Approximate values from a learned model for materials that may not exist.

Calculations on a neutral vacant Au site in monoclinic KAu(NO₃)₄ (P2₁/c) (Au-rich limit) with ML-r²SCAN yield a ΔE_f of 3.5 eV.

With ML-r2SCAN and r2SCAN+rVV10, we obtain for RaCaMgSbP (Cmc21) an electronic dielectric constant of 8.

With ML-r2SCAN+rVV10, we obtain for triclinic CsZrPS₅ (P-1) (remark: without LO-TO splitting) a highest Γ-point phonon frequency of 607 cm⁻¹.

With ML-HSE06+D3, we obtain for monoclinic TiCr₂O₇H₂ (C2/c) a predicted energy gap of 2.8 eV.

Calculations on Zr on La's site in La2NiGeO6 (R-3) with ML-HSE06 (remark: further charges may be stable) yield a trap level E_t − E_v (0/-) of 4.5 eV.

With ML-r²SCAN, we obtain for InAlAs₂(110) contacted by Mo₃Ge an interfacial energy σ of 1.5 J/m^2.

With ML-r²SCAN, we obtain for rhombohedral zinc nitride (R-3c) a r2SCAN electronic dielectric constant of 10.

Calculations on the Rh(111)/monolayer PdS₂ junction with ML-r2SCAN+rVV10 with HSE06 band edges (remark: this method failed a lab check) yield an electron injection barrier of 0.8 eV.

Calculations on KRbFe2O4 (Pna21) with ML-r2SCAN+U, with HSE06's ε∞ yield a static dielectric constant κ of 10.

With an ML model of the study of adsorption in HSE06 (starting from r2SCAN's structures), we obtain for the (0001) trigonal GdSbSiO₆ surface (P312) a ΔE_O* (HSE06) of 3.4 eV.

With ML-r²SCAN, we obtain for trigonal Mg₄In₅PdPt (P-3m1) (remark: without LO-TO splitting) a highest Γ-point phonon frequency of 244 cm⁻¹.

With ML-r²SCAN, we obtain for YGeF7 (Pmmn) an electron effective mass of 0.8 m₀.

Calculations on tetragonal YTeMg₆ (P4/mmm) with ML-r²SCAN yield a G-modulus of 25 GPa.

Calculations on non-crystalline Ge–Si–Te–Se (16 at.% Ge, 9 at.% Si, 66 at.% Te and 9 at.% Se) with ML-r2SCAN+D3 (remark: a learned potential made the glass) yield a formation energy of 0.0 eV/atom.

With ML-r2SCAN+rVV10, we obtain for the Cu₃Sn(001)/WC(10-10) interface (remark: this method failed a lab check) an ideal work of separation of 2.5 J/m^2.

Calculations on amorphous ZrO₂ with a crystalline Cu₃Ni metal gate with ML-r²SCAN (remark: a learned potential made the glass; this method failed a lab check) yield a metal gate effective work function of 4.4 eV.